Machine-learning estimates for materials that may not exist (not simulated directly):

compound, functional, remark, mass density (ρ) [g/cm³]
"non-crystalline Sb-S-Se (39 at.% S and 18 at.% Se, balance Sb)", ML-r2SCAN+rVV10, a learned potential made the glass, 4.54
"non-crystalline Fe-P-B-Al (40 at.% P, 7 at.% B and 4 at.% Al, balance Fe)", ML-r2SCAN, a learned potential made the glass, 5.75
amorphous Hf42Ge39Al19 oxide, ML-r2SCAN+rVV10, a learned potential made the glass, 6.33
"a-Zr-Si-Al (23 at.% Si and 22 at.% Al, balance Zr)", ML-r2SCAN, a learned potential made the glass, 5.33
amorphous Na42Si36Zn22 oxide, ML-r2SCAN+rVV10, a learned potential made the glass, 3.00
"non-crystalline Ga-Si-Se (8 at.% Si and 8 at.% Se, balance Ga)", ML-r2SCAN+rVV10, a learned potential made the glass, 5.38
non-crystalline zinc gallium tin oxide (Zn₀.₆₇Ga₀.₂₃Sn₀.₁O₁.₂₁₅), ML-r2SCAN+rVV10, a learned potential made the glass, 5.63
"a-Fe-Ta-B-Zr (12 at.% Ta, 7 at.% B and 5 at.% Zr, balance Fe)", ML-r2SCAN, a learned potential made the glass, 9.09
"non-crystalline Te-Ag-Si (6 at.% Ag and 6 at.% Si, balance Te)", ML-r2SCAN+rVV10, a learned potential made the glass, 5.77
amorphous Fe39Co43Lu13B5, ML-r2SCAN, a learned potential made the glass, 9.02
non-crystalline Zn-Ge-O (cation ratio Zn:Ge = 85:15), ML-r2SCAN+rVV10, a learned potential made the glass, 5.32
"a-Ni-Cu-Ta (13 at.% Cu and 9 at.% Ta, balance Ni)", ML-r2SCAN, a learned potential made the glass, 10.31
"non-crystalline S-Te-Sb (35 at.% Te and 11 at.% Sb, balance S)", ML-r2SCAN+rVV10, a learned potential made the glass, 4.19
"non-crystalline Se-Nb-Te-Ag (20 at.% Nb, 13 at.% Te and 8 at.% Ag, balance Se)", ML-r2SCAN+rVV10, a learned potential made the glass, 5.30
"non-crystalline AlHfLaSiON (20.1 at.% Al, 8.5 at.% Hf, 6.2 at.% La, 3.9 at.% Si, 55.1 at.% O and 6.1 at.% N)", ML-r2SCAN+rVV10, a learned potential made the glass, 5.31
non-crystalline tin indium silicon hafnium oxide (Sn₀.₅₉In₀.₂₂Si₀.₁₂Hf₀.₀₇O₁.₈₉), ML-r2SCAN+rVV10, a learned potential made the glass, 6.37
"non-crystalline HfLuON (28.8 at.% Hf, 9.1 at.% Lu, 43.4 at.% O and 18.6 at.% N)", ML-r2SCAN+rVV10, a learned potential made the glass, 9.81
"a-Fe-Al-B (25 at.% Al and 21 at.% B, balance Fe)", ML-r2SCAN, a learned potential made the glass, 5.86
amorphous Ti52Nb15Zr21B12, ML-r2SCAN, a learned potential made the glass, 5.70
amorphous Al85B15 oxynitride with 39% N, ML-r2SCAN+rVV10, a learned potential made the glass, 2.96
"non-crystalline Te-Nb (32 at.% Nb, balance Te)", ML-r2SCAN+rVV10, a learned potential made the glass, 5.73
amorphous Zn75Ge25 oxide, ML-r2SCAN+rVV10, a learned potential made the glass, 5.20
"non-crystalline SiAlCaON (29.6 at.% Si, 7.6 at.% Al, 2.8 at.% Ca, 33 at.% O and 27 at.% N)", ML-r2SCAN+rVV10, a learned potential made the glass, 2.81
amorphous Hf68Zr17Al12Ti3 oxide, ML-r2SCAN+rVV10, a learned potential made the glass, 8.09